crystal & symmetry & method & average plasma frequency ω$_{p}$ [eV] \\
\hline
TaP & R$\bar{3}$m, No. 166 & ML-r2SCAN, from the Fermi surface & 3.17 \\